# Estimates from a network trained on simulations for materials that may not exist

ML-r2SCAN run on Mn4GeAs3 [Pmm2] finished: K/μ = 1.5
ML-r2SCAN run on cubic TaRh4Mg [No. 216] finished: K/μ = 2.4
ML-r2SCAN run on monoclinic Co3Cu2Ge4 [No. 12] finished: K/μ = 2.1
ML-r2SCAN run on Ni9Sn17Pd9Pt [Cmcm] finished: K/μ = 2.7
ML-r2SCAN run on tetragonal Sc5Zr4Au [No. 123] finished: K/μ = 2.1
ML-r2SCAN run on orthorhombic Sr2Rh4GaNi4 [No. 69] finished: K/μ = 2.4
ML-r2SCAN+U run on monoclinic BaVSi2O6 [No. 15] finished: K/μ = 1.9
ML-r2SCAN run on Ta5NbSn2 [P-4m2] finished: K/μ = 4.9
ML-r2SCAN+rVV10 run on monoclinic ordered CaGeAs1.5P0.5 [No. 5] finished: K/μ = 3.1
ML-r2SCAN run on tetragonal PdHfPt2 [No. 123] finished: K/μ = 2.1
ML-r2SCAN run on trigonal LuGaAsO6 [No. 163] finished: K/μ = 2.4
ML-r2SCAN run on Os5PdAl4 [P4/mmm] finished: K/μ = 2.1
ML-r2SCAN run on Sr2CaZn6Ge3As3 [Amm2] finished: K/μ = 1.8
ML-r2SCAN run on hexagonal CaSeAl9 [No. 194] finished: K/μ = 3.1
ML-r2SCAN run on triclinic La3Y4ZnGa8Co4Pb3 [No. 1] finished: K/μ = 1.8
ML-r2SCAN run on cubic Hf3Cu4Ge4Pd9Au15 [No. 221] finished: K/μ = 5.2